Mg2LaCuSe4 (No. 157) was studied in ML-r2SCAN+rVV10 shifted to the HSE06 gap, where its estimated absorption onset relative to the band gap equals 0.522 eV. Ag2HgGeSe4 (No. 121) was studied in ML-r2SCAN, where its largest phonon frequency in the Brillouin zone equals 279 cm⁻¹. LiMgVO4 (No. 74) was studied in ML-r2SCAN+U, where its shear sound velocity equals 4.36 km/s. Within ML-r2SCAN, NaCaPO4 (Pnma) is found to have an electron polaron coupling constant α of 2.70. amorphous Si29La28Zr24Hf19 oxynitride with 50% N was studied in ML-r2SCAN+rVV10 (remark: a learned potential made the glass), where its avg. CN of cations equals 5.53. BaCu (No. 194) was studied in ML-r2SCAN, where its R at the reflectance dip equals 33.1 %. Within ML-r2SCAN, La2Pd3Ga (No. 69) is found to have a stiffness matrix element C13 of 70 GPa. Within ML-r2SCAN, YTaFeRu (P4mm) is found to have an imaginary dielectric function ε2 (interband only) at 1 eV of 32.9. a Si/MgS heterostructure on a (001) GaAs substrate was studied in ML-HSE06 + spin-orbit coupling, where its estimated band gap Eg of Si equals 0.83 eV. Within ML-r2SCAN, the (21-30) surface of InP (P63mc) (from the bulk band edges) is found to have an electron affinity (EA) of 4.14 eV. Ba2MnO2 (No. 40) was studied in ML-r2SCAN, where its stiffness matrix element C13 equals 36 GPa. ordered Y2Si0.875Ge0.125 (No. 166) was studied in ML-r2SCAN, where its reflectance at 550 nm equals 47.2 %. Cs6AlSb3 (01-13) (No. 164) was studied in ML-r2SCAN+rVV10, where its estimated Eg(surface) equals 0.63 eV. Within ML-r2SCAN+U, MgZn12Fe3O16 (No. 131) is found to have an estimated minimum direct band gap of 0.83 eV. KAgSe2 (No. 15) was studied in ML-r2SCAN+rVV10 shifted to the HSE06 gap, where its estimated absorption onset relative to the band gap equals 0.271 eV. Within ML-r2SCAN+rVV10, Ca6SiBi2 (No. 189) is found to have an RMS Fermi velocity of 2.46 ×10⁵ m/s. Substitutional Cl on the O site in Cd2(SO4)(OH)2 (No. 15) (growth conditions giving the lowest defect formation energy) was studied in ML-r2SCAN with HSE06 band edges (remark: further charges may be stable), where its formation energy (charge -1, Fermi level at VBM) equals 6.39 eV. Within ML-r2SCAN+rVV10, amorphous Zn55Ag45 oxide (remark: a learned potential made the glass) is found to have an avg. bond length of 2.203 Å. CeNi2Ga3 (No. 63) was studied in ML-r2SCAN, where its average sound velocity equals 2.98 km/s. Within ML-HSE06, AgMgF5 (No. 15) is found to have an estimated minimum direct band gap of 2.53 eV. Th(CN2)Cl (No. 143) was studied in ML-r2SCAN shifted to the HSE06 gap, where its energy at which direct absorption first reaches 1 per micrometre equals 4.08 eV. Within ML-r2SCAN shifted to the HSE06 gap, Na2Ni2Mo3O12 (No. 33) is found to have a refractive index along the c axis at 589 nm of 2.01. Within ML-r2SCAN, Sr2Mg17 (R-3m) is found to have a Pugh's ratio B/G of 1.38. Within ML-r2SCAN+U, CsFeMoO4Cl (No. 11) is found to have a largest sphere-integrated spin magnetic moment of 3.41 Bohr magnetons.